compound  symmetry  system  theory  remark  result
Mg3(TeO3)2Cl2  C2/m  -  ML-r2SCAN+rVV10  -  formation enthalpy -2.06 eV per atom
La3AsO7  #15  -  ML-HSE06  -  formation enthalpy -2.90 eV per atom
Pb3SrNb2O9  P-3m1  -  ML-r²SCAN  -  compression modulus 113 GPa
Te6VO12  R-3  -  ML-r²SCAN  -  CBM effective mass 5.4 m_e
Ag(100)/single-layer Sb2Te3 junction  -  -  ML-r2SCAN+rVV10 with HSE06 band edges  this method failed a lab check  ΦBn -0.30 eV
amorphous 50ZrO2-31HfO2-12.5Y2O3-6.5Al2O3 (mol%)  -  -  ML-r²SCAN  a learned potential made the glass  εs 20.2
monolayer GaS on AuIn2(111)  -  -  ML-r2SCAN+rVV10 with HSE06 band edges  this method failed a lab check  ΦBn 0.60 eV
MoIr3/BP(001) stack  -  -  ML-r2SCAN with HSE06 band edges  this method failed a lab check  ΦBn 1.25 eV
Ta3As2  #83  As–Ta antisite pair, charge: 0  ML-r²SCAN  -  site-exchange energy for two neighboring atoms 4.59 eV
Y0.5Bi0.5Sc0.75Lu0.25O3/Sr0.5Pb0.5TiO3 on SrZrO3(001)  -  -  an ML model of a dielectric-dependent hybrid + SOC  this method failed a lab check  CBO (second layer − the first layer) -1.39 eV
LiY7  #187  -  ML-r²SCAN  -  shear modulus G 23.8 GPa
NbCuSi  #62  (101) slab  ML-r²SCAN  -  surface energy γ 2.32 J/m²
NpZrS2  #194  (10-14) slab  ML-r²SCAN  -  surface energy γ 1.15 J/m²
TiCu4Zn  F-43m  -  ML-r²SCAN  -  compression modulus 154 GPa
vanadium metal  #229  dilute In impurity  ML-r²SCAN  -  solution enthalpy referenced to the pure solute element 0.21 eV
Hf5CdSb3  #193  (10-10) slab  ML-r²SCAN  -  E_vac − EF 4.15 eV